Estimated by a model fitted to DFT

P212121 Ag2SiO3(001) on Fm-3m BaS(100) / estimated r2SCAN+rVV10 / W_sep: 1.25 J m-2
tetragonal V3B2(100) on a cubic sodium sulfide (110) substrate / estimated r2SCAN+rVV10 (remark: this method failed a lab check: work of separation) / W_sep: 1.45 J m-2
I-42m Ag2ZnSnS4(001) on P-3m1 SrMg2As2(0001) / estimated r2SCAN+rVV10 / W_sep: 1.31 J m-2
P63mc Ru7B3(11-20) on P42/mnm RuO2(110) / estimated r2SCAN+rVV10 / W_sep: 2.85 J m-2
cubic lanthanum dihydride (111) on a bcc niobium(110) substrate / estimated r2SCAN+rVV10 / W_sep: 2.07 J m-2
orthorhombic platinum digermanide (110) on a β-W(110) substrate / estimated r2SCAN+rVV10 / W_sep: 3.7 J m-2
R-3m Bi4Se3(0001) on R-3 BiI3(01-12) / estimated r2SCAN+rVV10 (remark: this method failed a lab check: work of separation) / W_sep: 0.25 J m-2
tetragonal Ba2ZnN2(001) on a hexagonal praseodymium bromide (10-11) substrate / estimated r2SCAN+rVV10 / W_sep: 0.48 J m-2